Values estimated by a neural network for materials that may not exist (not simulated directly):

When P63/mmc NiSb(10-11) on I4/mmm Ba2ZrS4(001) is calculated with ML-r2SCAN+rVV10 with HSE06 band edges (remark: this method failed a lab check), the electron barrier is -0.4 eV.